Estimates, from a fitted model

# ML-estimated formation enthalpy [eV atom⁻¹]; ML-estimated melting point T_m [kelvins]; ML-estimated Debye temperature [K]; ML-estimated total thermal conductivity [W/(m K)]
KSb3: -0.23 693 157 1.22
WO2.19F0.81: -2.27 1376 311 18.6
ZnGeO3: -1.94 1595 491 7.2
Mo2SN2 (P-3m1): -0.62 1837 498 21.9
Sc5Ge3: -0.96 2257 427 3.56
CoH2SeO5: -1.05 776 359 2.29
trigonal Zr0.291Hf0.679Se2 (P-3m1, trigonal): -1.48 1633 199 3.84
orthorhombic ZnNi2 (Pnma, orthorhombic): -0.19 1311 391 49.3
CeP11: -0.38 1066 347 4.05
KCu2Cl2: -1.12 743 201 0.72
Ni2C: 0.07 1393 448 26.5
Fe1.94Rh0.06As: -0.15 1214 309 3.94
Ag2ReH6: 0.15 628 240 4.36
Bi2CrCuO9Sr2: -1.95 1319 290 1.23
LuSi13: -0.06 1273 506 22.1
Rb2HPdBr7: -1.00 544 122 0.58